# Output of a DFT surrogate for known or invented materials (not first-principles results)

crystal	symmetry	case	functional	surface energy [J/m2]
hexagonal Se2IrAl3(10-10)	P63/mmc, hexagonal	-	ML-GGA-PBEsol	0.58
monoclinic MgHfS3(111)	C2/m, monoclinic	-	ML-r²SCAN	0.52
monoclinic sodium thioarsenite(010)	C2/c, monoclinic	-	ML-r²SCAN	0.29
orthorhombic NaTaNb12O33(010)	Amm2, orthorhombic	-	ML-r²SCAN	0.95
monoclinic Ba2Tm2Cu8O13(010)	Cm, monoclinic	-	ML-r²SCAN	1.08
hexagonal Sr2TiO3(10-12)	P63/mmc, hexagonal	-	ML-r²SCAN	0.78
monoclinic NaCdInBi2(201)	P2/m, monoclinic	-	ML-r2SCAN+rVV10	0.40
Am3GdO4	Pm-3m	(210) surface	ML-GGA-PBEsol	1.17